Neural-network predictions for known or invented materials.

| Compound | Space group | Method | Plasma frequency ω_p [eV] |
|---|---|---|---|
| NiAgS2 | R-3m | ML-r²SCAN | 2.71 |
| Mg3PtSi3 | C2/m, #12 | ML-r²SCAN | 4.23 |